Surrogate-model predictions for known or invented materials (not simulated directly).

At the ML-r2SCAN meta-GGA level, triclinic NiGaIO6 (#2) shows a hole eff. mass of 8.6 m_e.

According to ML-r2SCAN meta-GGA, monoclinic Sm2CaGeO6 (#14) has a clamped-ion permittivity ε_∞ computed with the r2SCAN functional of 4.06.

According to ML-r2SCAN meta-GGA, crystalline Ta3Be on amorphous HfO2 with 2 O/nm² between them (remark: a learned potential made the glass) has an unrelaxed W_sep of 3.49 J m⁻².

According to ML-r2SCAN with HSE06's shift, amorphous Ga33Si10Sb15Te42 (at.%) (remark: a learned potential made the glass; this method failed a lab check) has a predicted optical band gap (Tauc) of 0.84 eV.

At the ML model of the study of adsorption in HSE06+D4 (starting from r2SCAN's structures) level, the (20-21) surface of La3V24Ge2BTe6 (P-62m) shows an O adsorption energy (HSE06+D4) of -3.18 eV.

According to ML-r2SCAN meta-GGA, the (10-13) surface of ZrCu3Fe2 (P63/mmc) has an electron work function of 4.14 eV.

At the ML-r2SCAN with HSE06's shift level, amorphous Si0.84Sr0.16O1.12N0.48 (remark: a learned potential made the glass; this method failed a lab check) shows a predicted optical band gap (Tauc) of 5.38 eV.

According to ML-r2SCAN with HSE06's shift, amorphous (Ta2O5)0.786(SrO)0.214 (remark: a learned potential made the glass; this method failed a lab check) has a predicted optical band gap (Tauc) of 4.69 eV.

At the ML-r2SCAN+rVV10 with HSE06 band edges level, the Tl self-interstitial in tetragonal Tl2CrS4 (#111) (in the growth limit that most favours this defect) (remark: further charges may be stable) shows a defect formation energy at mid-gap of 0.66 eV.

At the ML-r2SCAN+rVV10 level, the (10-11) surface of rhombohedral Na4ScIn3S8 (#166) shows a surface energy σ of 0.66 J m⁻².

At the ML-r2SCAN meta-GGA level, LaCu5Si (C2/m) shows a shear modulus of 42.7 GPa.

At the ML-r2SCAN meta-GGA level, Os3Sr/amorphous Al2O3 (remark: a learned potential made the glass) shows an unrelaxed W_sep of 1.76 J m⁻².